| compound | space group | system | method | remark | result |
|---|---|---|---|---|---|
| TiSrBaS4 | P2_1/m | at T = 300 K | ML-r2SCAN+rVV10 | - | isotopically pure lattice thermal conductivity 0.72 W/m-K |
| Bi6TeO12 | R-3 | (21-34) face, from the bulk band edges | ML-r2SCAN | - | VBM depth below vacuum 5.55 eV |
| RhMn3N4 | I-4c2 | - | ML-r2SCAN | - | Drude plasma frequency 2.98 eV |
| amorphous Sb84In16 | - | - | ML-r2SCAN+rVV10 | a learned potential made the glass | modulus of elasticity 35.4 GPa |
| SrTiIrO6 | I4/mmm | - | ML-HSE06 | - | estimated energy gap 1.50 eV |
| Ge0.875Sn0.125/Si0.21875Ge0.75Sn0.03125 on GaAs(110) | - | - | ML-HSE06 with spin–orbit coupling | this method failed a lab check | valence band offset (Ge0.875Sn0.125 relative to Si0.21875Ge0.75Sn0.03125) 0.37 eV |
| Fm-3m Ag(110) on I-42d ZnSnP2(110) | - | - | ML-r2SCAN+rVV10 with HSE06 band edges | this method failed a lab check | electron injection barrier 0.98 eV |
| PtGe2 on F-terminated diamond(110) | - | - | ML-r2SCAN | - | specific interfacial energy -3.91 J/m^2 |
| VSrO3Cl | Pnma | (1 1 2) face, from the bulk band edges | ML-r2SCAN | - | VBM depth below vacuum 7.56 eV |
| Re2Sb3 | I4/mmm | - | ML-vdW-DF-cx | - | estimated energy gap 0.00 eV |
| Ni(111)/monolayer MoS2 contact | - | - | ML-r2SCAN+rVV10 | - | rigid work of separation 1.46 J/m^2 |
| film of GaSe(0001) (P6_3/mmc) on YTaO4(22-1) (C2/c) | - | - | ML-r2SCAN+rVV10 with HSE06 band edges | - | valence band offset (GaSe relative to YTaO4) 2.54 eV |